Output of a DFT surrogate (not simulated directly).

ML-r2SCAN predicts that a neutral N-site vacancy in Li$_2$ZrN$_2$ (lithium zirconium nitride) (I4$_1$/acd) (in the nitrogen-rich limit) has a formation energy E$_f$ of 4.02 eV.